Approximate values from a learned model for materials that may not exist (not first-principles results)

With ML-r2SCAN+rVV10, we obtain for a (001)-oriented lanthanum sulfide surface in No. 11 an IP of 5.65 eV.
Calculations on a (001)-oriented Sc2SrSi3O10 surface in No. 1 with ML-r2SCAN+rVV10 yield an IP of 6.29 eV.
With ML-r²SCAN, we obtain for the (110) surface of GdSc3O6 in Pcca an IP of 5.86 eV.
With ML-r²SCAN, we obtain for the (010) surface of AlLaO4 in Cmmm an IP of 5.66 eV.
Calculations on a (110)-oriented MgRb4F6 surface in No. 87 with ML-r2SCAN+rVV10 yield an IP of 6.06 eV.
With ML-r²SCAN, we obtain for a (10-11)-oriented strontium phosphate surface in No. 166 an IP of 4.71 eV.
With ML-r²SCAN, we obtain for a (10-10)-oriented LaLiSe2 surface in No. 166 an IP of 5.30 eV.
Calculations on a (100)-oriented CdLuAsS surface in No. 62 with ML-r2SCAN+rVV10 yield an IP of 5.20 eV.
Calculations on a (10-10)-oriented Ti2Eu2O7 surface in No. 173 with ML-r²SCAN yield an IP of 6.06 eV.
Calculations on a (10-2)-oriented InP2O2N3 surface in No. 14 with ML-r²SCAN yield an IP of 6.21 eV.
Calculations on a (11-1)-oriented BaTiAs2O8 surface in No. 5 with ML-r²SCAN yield an IP of 7.44 eV.
With ML-r²SCAN, we obtain for the (010) surface of Be3Zn5Cd2Si10P20 in Cc an IP of 5.52 eV.
Calculations on the (010) surface of K2Cr3O10 in P21/c with ML-r²SCAN yield an IP of 7.49 eV.
Calculations on a (001)-oriented ScBiSe3 surface in No. 11 with ML-r²SCAN yield an IP of 5.96 eV.
With ML-r²SCAN, we obtain for a (010)-oriented ZnCaBaTeO6 surface in No. 7 an IP of 6.16 eV.
With ML-r²SCAN, we obtain for a (011)-oriented ReCr2Y4O13 surface in No. 1 an IP of 5.08 eV.
Calculations on a (100)-oriented TaRbB2O6 surface in No. 31 with ML-r2SCAN+rVV10 yield an IP of 6.37 eV.
Calculations on a (123)-oriented WSc4Lu2N8 surface in No. 44 with ML-r²SCAN yield an IP of 3.93 eV.
With ML-r2SCAN+rVV10, we obtain for a (010)-oriented GaSe2H surface in No. 31 an IP of 5.36 eV.
With ML-r²SCAN, we obtain for a (010)-oriented NbSnTe5W2I3 surface in No. 59 an IP of 4.87 eV.
Calculations on the (001) surface of C12H9N2O5PV in P21/m with ML-r2SCAN+rVV10 yield an IP of 4.89 eV.
With ML-r²SCAN, we obtain for a (010)-oriented NiAg2SiO4 surface in No. 7 an IP of 5.48 eV.
With ML-r²SCAN, we obtain for a (12-32)-oriented yttrium oxide surface in No. 164 an IP of 5.71 eV.
Calculations on a (110)-oriented AlY7La2N10 surface in No. 31 with ML-r²SCAN yield an IP of 3.07 eV.